Estimated by a model fitted to DFT

{"compound": "hafnium(IV) oxide", "space_group": "Pca2_1", "system": "Fe_i diffusion, polar orthorhombic, neutral charge state", "method": "ML-estimated r2SCAN", "migration barrier [eV]": 1.55}